| Formula | Space group | Method | Energy of cohesion [eV/atom] |
|---|---|---|---|
| In3BiS6 | Cm | ML-r²SCAN+rVV10 | 3.53 |
| Y18V4P6Pd3Pt4 | P-31m | ML-r²SCAN | 5.26 |
| Zn2TlSb2 | C2/m | ML-r²SCAN+rVV10 | 2.25 |
| Sc8OSe4S3 | R-3m | ML-r²SCAN | 5.43 |
| Ca3Mg6Zn5 | Pmmn | ML-r²SCAN | 1.87 |
| KIn5P4S2 | I-4m2 | ML-r²SCAN | 3.28 |
| SbGa9Al2 | P4/mmm | ML-r²SCAN | 2.80 |
| cesium metaniobate | C2/m | ML-r²SCAN | 5.85 |